Machine-learning estimates, not calculations

1. Cr5B3 (001) [I4/mcm]/Cr3C2 (001) [Pnma] interface: ML-predicted r2SCAN+rVV10 interfacial work of separation 6.4 J/m2
2. YRh2 (110) [Fd-3m]/Ba3SnO (110) [Pm-3m] interface: ML-predicted r2SCAN+rVV10 interfacial work of separation 1.8 J/m2
3. Sr (10-10) [P63/mmc]/Nb5Se4 (110) [I4/m] interface: ML-predicted r2SCAN+rVV10 interfacial work of separation 1.5 J/m2
4. Pm-3m YPt3(110) on R-3 CaSnO3(10-14): ML-predicted r2SCAN+rVV10 (remark: this method failed a lab check: work of separation) interfacial work of separation 2 J/m2
5. I4/mcm Pt3Ge(101) on P-4m2 HgCdTe2(001) [zincblende (100)]: ML-predicted r2SCAN+rVV10 (remark: this method failed a lab check: work of separation) interfacial work of separation 1 J/m2
6. Pm-3n Nb3Au(100) on Pnma CaTiO3(100): ML-predicted r2SCAN+rVV10 (remark: this method failed a lab check: work of separation) interfacial work of separation 2.3 J/m2
7. Sr2NI (10-14) [R-3m]/Ag2BaS2 (10-11) [P-3m1] interface: ML-predicted r2SCAN+rVV10 interfacial work of separation 0.8 J/m2
8. SrO (100) [Fm-3m]/PbTi3O7 (001) [P21/m] interface: ML-predicted r2SCAN+rVV10 interfacial work of separation 1.2 J/m2
9. Ti3Al (0001) [P63/mmc]/In6WO12 (0001) [R-3] interface: ML-predicted r2SCAN+rVV10 (remark: this method failed a lab check: work of separation) interfacial work of separation 3.6 J/m2
10. P4/mmm TiAlN2(001) [rock salt (100)] on C2/m Zn2V2O7(021): ML-predicted r2SCAN+rVV10 (remark: this method failed a lab check: work of separation) interfacial work of separation 1.7 J/m2
11. InF3 (0001) [R-3c]/SnS2 (0001) [P-3m1] interface: ML-predicted r2SCAN+rVV10 interfacial work of separation 0.2 J/m2
12. NdCd (110) [Pm-3m]/Ni5Ge3 (100) [C2] interface: ML-predicted r2SCAN+rVV10 interfacial work of separation 3 J/m2
13. TiSb2 (110) [I4/mcm]/CrB (010) [Cmcm] interface: ML-predicted r2SCAN+rVV10 interfacial work of separation 3.3 J/m2
14. P42/mnm Ti2N(110) on Fm-3m NaBr(110): ML-predicted r2SCAN+rVV10 (remark: this method failed a lab check: work of separation) interfacial work of separation 0.7 J/m2
15. Cu (100) [Fm-3m]/Nb4N5 (100) [I4/m] interface: ML-predicted r2SCAN+rVV10 interfacial work of separation 2.1 J/m2
16. SrGa4 (112) [I4/mmm]/NbO (100) [Pm-3m] interface: ML-predicted r2SCAN+rVV10 interfacial work of separation 2.7 J/m2
17. CdSe (10-10) [P63mc]/CuSbS2 (001) [Pnma] interface: ML-predicted r2SCAN+rVV10 interfacial work of separation 0.5 J/m2
18. MgAu (110) [Pm-3m]/Pd16S7 (110) [I-43m] interface: ML-predicted r2SCAN+rVV10 interfacial work of separation 2.5 J/m2
19. Mo2GaC (0001) [P63/mmc]/CaSnO3 (0001) [R-3] interface: ML-predicted r2SCAN+rVV10 (remark: this method failed a lab check: work of separation) interfacial work of separation 1.8 J/m2
20. K (111) [Im-3m]/SiTe2 (0001) [P-3m1] interface: ML-predicted r2SCAN+rVV10 interfacial work of separation 1 J/m2
21. NbO (100) [Pm-3m]/GaSb (110) [F-43m] interface: ML-predicted r2SCAN+rVV10 (remark: this method failed a lab check: work of separation) interfacial work of separation 2.2 J/m2
22. P-3m1 SiTe2(10-10) on F-43m GaP(111)B: ML-predicted r2SCAN+rVV10 (remark: this method failed a lab check: work of separation) interfacial work of separation 1 J/m2
23. MnIr (112) [P4/mmm]/Cu (111) [Fm-3m] interface: ML-predicted r2SCAN+rVV10 interfacial work of separation 3.4 J/m2
24. AlF3 (11-20) [R-3c]/HfO2 (10-1) [P21/c] interface: ML-predicted r2SCAN+rVV10 interfacial work of separation 1.8 J/m2
25. WN (10-10) [P-6m2]/In4Se3 (100) [Pnnm] interface: ML-predicted r2SCAN+rVV10 (remark: this method failed a lab check: work of separation) interfacial work of separation 0.6 J/m2
26. ScNi2 (100) [Fd-3m]/Y4C5 (010) [Pbam] interface: ML-predicted r2SCAN+rVV10 interfacial work of separation 3.3 J/m2
27. NdZn (110) [Pm-3m]/SrSb2O6 (10-11) [P-31m] interface: ML-predicted r2SCAN+rVV10 (remark: this method failed a lab check: work of separation) interfacial work of separation 2.8 J/m2
28. Co2MnAl (111) [Fm-3m]/Ti3O (10-10) [P-31c] interface: ML-predicted r2SCAN+rVV10 interfacial work of separation 4.3 J/m2
29. Pt3Sn (111) on top of Sr-terminated cubic perovskite-type SrMoO3 (001): ML-predicted r2SCAN+rVV10 (remark: this method has passed no lab check, and failed one on pairs that react) interfacial work of separation 1.6 J/m2
30. Zr5Te4 (100) [I4/m]/Zr5Si3 (10-10) [P63/mcm] interface: ML-predicted r2SCAN+rVV10 interfacial work of separation 1.6 J/m2
31. I41/amd WB(001) on Pc Ag2ZnSiS4(010): ML-predicted r2SCAN+rVV10 (remark: this method failed a lab check: work of separation) interfacial work of separation 1.3 J/m2
32. Cu (111) [Fm-3m]/Zn2V2O7 (021) [C2/m] interface: ML-predicted r2SCAN+rVV10 (remark: this method failed a lab check: work of separation) interfacial work of separation 0.9 J/m2